monoclinic K2MoO9P2 (C2/c, no. 15) by ML-DFT-r2SCAN => bulk modulus 35.7 GPa
InAsO4 (I41/amd) by ML-DFT-r2SCAN => mean lattice thermal conductivity with one isotope of each element at 300 K by the Boltzmann equation in r2SCAN 7.5 W/(m K)